Surrogate-model predictions

| Formula | Space group | System | Theory | Remark | Result |
|---|---|---|---|---|---|
| orthorhombic nickel monosilicide | #62 | diffusion of the Al_Si-V_Si complex | ML-DFT (r2SCAN) | - | migration barrier 1.65 eV |
| HfZrO4 | Pc | Mg on Zr's site next to Zn on Zr's site, an ordered alloy | ML-hybrid DFT (HSE06) | shallow levels aren't counted | transition level above valence band (-1/-2) 1.41 eV |
| 3C-silicon carbide | #216 | diffusion of the Hf_Si-V_Si complex, q = +4 | surrogate DFT (r2SCAN) | - | migration barrier 4.36 eV |
| diamond (carbon) | - | pair made of interstitial vanadium and interstitial vanadium | ML-predicted hybrid DFT (HSE06) | - | binding energy (positive if they attract) (vanadium_i(0) + vanadium_i(0) → vanadium_i–vanadium_i(0)) 3.67 eV |
| fcc silver | #225 | diffusion of the Ga_Ag-V_Ag complex | ML-DFT (r2SCAN) | - | migration barrier 0.56 eV |
| rutile tin dioxide | #136 | pair made of interstitial Co and O-site P | surrogate hybrid DFT (HSE06) | - | binding energy (positive if they attract) (P_O(-1) + Co_i(+1) → P_O–Co_i(0)) 0.9 eV |
| monoclinic ZrO2 | P21/c | Cu on Zr's site next to N on O's site | ML-estimated hybrid DFT (HSE06) | shallow levels aren't counted | transition level above valence band (-2/-3) 2.84 eV |
| theta-Al2O3 | C2/m | La on Al's site next to Lu on Al's site | surrogate hybrid DFT (HSE06) | shallow levels aren't counted | transition level above valence band (+1/0) 0.68 eV |
| monoclinic HfO2 | P21/c | interstitial Co next to interstitial N | ML-estimated hybrid DFT (HSE06) | - | binding energy (positive if they attract) (Co_i(+2) + N_i(+1) → Co_i–N_i(+3)) -0.03 eV |
| α-quartz silica | #154 | interstitial Zn diffusion, q = +1 | ML-predicted hybrid DFT (HSE06) | - | migration barrier 0.07 eV |
| 2H-tungsten diselenide | #194 | pair made of interstitial vanadium and W-site Be | ML-estimated hybrid DFT (HSE06) | - | binding energy (positive if they attract) (Be_W(-3) + vanadium_i(+1) → Be_W–vanadium_i(-2)) 2.9 eV |
| hexagonal gallium nitride | - | pair made of Ga-site Mn and Ga-site Hf | surrogate hybrid DFT (HSE06) | - | binding energy (positive if they attract) (between neutral defects) 2.22 eV |
| bixbyite indium oxide | - | pair made of interstitial N and In-site As | surrogate hybrid DFT (HSE06) | - | binding energy (positive if they attract) (Fermi level at mid-gap) 0.18 eV |
| zinc-blende ZnTe | #216 | interstitial Ta diffusion, q = -1 | estimated DFT (r2SCAN) | - | migration barrier 1.21 eV |
| wurtzite zinc oxide | #186 | interstitial C diffusion, q = -2 | ML-estimated hybrid DFT (HSE06) | - | migration barrier 1.63 eV |
| rock-salt tantalum carbide | #225 | diffusion of the Zr_Ta-V_Ta complex | ML-predicted DFT (r2SCAN) | - | migration barrier 4.93 eV |
| monoclinic gallium oxide | - | pair made of interstitial Co and Ga-site Li | surrogate hybrid DFT (HSE06) | shallow levels aren't counted | transition level above valence band (0/-1) 3.54 eV |
| wurtzite AlN | P63mc | C on Al's site next to Zr on Al's site | ML-estimated hybrid DFT (HSE06) | shallow levels aren't counted | transition level below conduction band (+2/+1) 2.38 eV |
| BN | F-43m | Ge migration by the interstitial mechanism, zinc-blende, charge +2 | ML-DFT (r2SCAN) | - | migration barrier 2.78 eV |
| cuprite (cuprous oxide) | - | pair made of Cu-site La and O-site Cl | surrogate hybrid DFT (HSE06) | shallow levels aren't counted | transition level above valence band (+2/+1) 0.04 eV |
| rutile titanium dioxide | #136 | interstitial Pt diffusion, q = 0 | ML-predicted hybrid DFT (HSE06) | - | migration barrier 1.1 eV |
| Y3Al5O12 | Ia-3d | I migration by the vacancy mechanism, garnet, on O's site, paired with a vacancy of O, charge +1 | estimated DFT (r2SCAN) | - | migration barrier 3.39 eV |
| 2H-MoS2 | P63/mmc | Ta on Mo's site next to interstitial Na | estimated hybrid DFT (HSE06) | - | binding energy (positive if they attract) (between neutral defects) 1.82 eV |
| tetragonal strontium titanate | - | pair made of interstitial K and O-site Br | estimated hybrid DFT (HSE06) | - | binding energy (positive if they attract) (Br_O(+3) + K_i(+1) → Br_O–K_i(+4)) -0.13 eV |